Values estimated by a neural network for known or invented materials.

Ca2BiVO6 in Cmc2_1, Au dopant on an O site (Au_O), at the defect's most favorable μ limit
functional: ML-r²SCAN with HSE06 band edges
remark: further charges may be stable
ΔH_f (E_F = E_VBM + E_g/2): 2.77 eV

NpAsS in P2_1/m, (10-1) surface plane
functional: ML-r2SCAN meta-GGA
ΔE_O* (r2SCAN): 0.05 eV

Hf3In2N2 in P-3m1
functional: ML-r2SCAN meta-GGA
estimated band gap E_g: 0.00 eV

cubic ZnSe(110) deposited on cubic LaN(100)
functional: ML-r²SCAN+rVV10 with HSE06 band edges
valence band discontinuity ΔE_v (positive if higher in the film): -0.64 eV

InS2 in Pnnm, neutral S vacancy (VS), S-rich
functional: ML-r2SCAN meta-GGA
E_f: 0.49 eV

SmAu2Sn2 in P4/nmm, (112) surface plane
functional: ML-r2SCAN meta-GGA
surface energy σ: 0.66 J m⁻²

GaH2P3O10 in P2_1/c
functional: ML-r2SCAN meta-GGA
average electron effective mass: 0.54 m₀

CaB2O4 in P6_3, (10-11) surface plane
functional: ML-r2SCAN meta-GGA
surface energy σ: 1.04 J m⁻²

BeCd2O3 in R-3m, N on O's site
functional: ML-r²SCAN with HSE06 band edges
remark: further charges may be stable
trap level E_t − E_v (1+/0): 0.76 eV

BaZnF4 in P2_1/c
functional: ML-r2SCAN meta-GGA
hole effective mass: 6.3 m₀

Ge0.875Sn0.125/Si0.15625Ge0.71875Sn0.125 on Ge(001)
functional: ML-HSE06 + spin-orbit coupling
remark: this method failed a lab check
conduction band discontinuity ΔE_c (positive if higher in the second layer): 0.10 eV

amorphous As54Al46 oxide
functional: ML-r2SCAN meta-GGA
remark: a learned potential made the glass
estimated electronic gap counting tail states: 3.57 eV

MgZn2As2 in P-3m1
functional: ML-r2SCAN meta-GGA
estimated band gap E_g: 0.58 eV

Si in Fd-3m, Zn substitutional (ZnSi)
functional: ML-r²SCAN with HSE06 band edges
remark: further charges may be stable
trap level E_t − E_v (0/1-): 0.23 eV

TiMn4Zn2Ga in P4/mmm
functional: ML-r2SCAN meta-GGA
formation enthalpy: -0.17 eV/atom

Hf2Pd2Cu in Immm
functional: ML-r2SCAN meta-GGA
formation enthalpy: -0.51 eV/atom

Y2SiO5(001)/Pt3Sn(111) interface
functional: ML-r²SCAN+rVV10
remark: this method failed a lab check
work of separation: 1.10 J m⁻²

Zr3Co4Be7Si in P2/m
functional: ML-r2SCAN meta-GGA
estimated band gap E_g: 0.00 eV

Nd2Cr4In3C3 in C2/c
functional: ML-r2SCAN meta-GGA
ħω_p: 1.40 eV

CaAcReO6 in P312
functional: ML-r²SCAN, quasi-harmonic to first order
mean linear thermal expansion coefficient at room temperature from r2SCAN: 7.1 ppm/°C

ZrN(001)/Re(0001) interface
functional: ML-r²SCAN+rVV10
remark: this method failed a lab check
work of separation: 3.20 J m⁻²

amorphous H36Sc30N17Si17 (density 1.552 g/cm³)
functional: ML-r2SCAN meta-GGA
remark: a learned potential made the glass
DC dielectric constant: 11.8

Li2LuBF8 in Pc
functional: ML-r2SCAN meta-GGA
estimated band gap E_g: 7.58 eV

SrLa2Te3 in P-3m1
functional: ML-r2SCAN meta-GGA
ρ(300 K): 50 μΩ-cm